Approximate values from a learned model for possibly hypothetical materials (not calculations):

Calculations on P6/mmm zirconium diboride (10-11) on a P42/mnm cobalt(II) fluoride (110) substrate with ML-r2SCAN+rVV10 with HSE06 band edges (remark: this method failed a lab check) yield a hole injection barrier of 2.49 eV. Calculations on N_O in Cd5OS4 (I-4m2) (in the growth that favours it most) with ML-r2SCAN with HSE06 band edges (remark: further charges may be stable) yield a charge-state 0 formation energy (EF at the VB maximum) of 2.87 eV. With ML-r2SCAN+rVV10, we obtain for MnTe2Zn (P-4m2) an energy by which FM order is favored over the best competing order of -88 meV per magnetic atom. Calculations on CuFePd2 (P4/mmm) with ML-r²SCAN yield an imaginary part of the interband dielectric function at 0.75 eV of 38.1. Calculations on Y2Co11Si8GeRh2 (Pmm2) with ML-r²SCAN yield a single-crystal elastic constant C11 of 359 GPa. Calculations on CoGe2LaO36Sn6Sr17 (I4mm) with ML-r2SCAN, of the electrons alone, at long wavelengths yield a birefringence of 0.032. Calculations on F2Ge2Ni3 (R-3m) with ML-r²SCAN yield an imaginary part of the interband dielectric function at 1 eV of 17.6. With ML-r²SCAN, we obtain for Zr4GeSi3 (Pm) an atomization energy per atom of 6.01 eV/atom. Calculations on Zr4Mg3 (P6/mmm) with ML-r²SCAN yield an imaginary part of the interband dielectric function at 1.25 eV of 34.8. With ML-r²SCAN, we obtain for inverse spinel Ga2NiO4 (Imma) a largest atomic magnetic moment of 1.62 μB. With ML-r²SCAN, we obtain for Au2Cu5NiPd4 (P2/m) an ωp,max of 5.37 eV. With ML-r²SCAN, we obtain for ordered In2.5Al0.5O2 (P4/nmm) a predicted electronic band gap Eg with SOC included of 0.00 eV.